Output of a DFT surrogate for materials that may not exist (not simulated directly)

LiPbInI<sub>6</sub> (P312, trigonal) by ML-r2SCAN+rVV10 shifted to the HSE06 gap -> refractive index at 589 nm (along c) 2.56
Ni<sub>5</sub>RhGa<sub>2</sub> (Pbam, orthorhombic) by ML-r²SCAN -> interband ε2 (1.25 eV) 46.5